compound & symmetry & theory & predicted electronic band gap [eV] \\
\hline
K5 Nb1 O5 & C2/m & ML-hybrid DFT (HSE06) & 3.51 \\
Cs2 Ge1 S5 Se11 Zn1 & C2/c & ML-GW (G₀W₀@r2SCAN) & 2.89 \\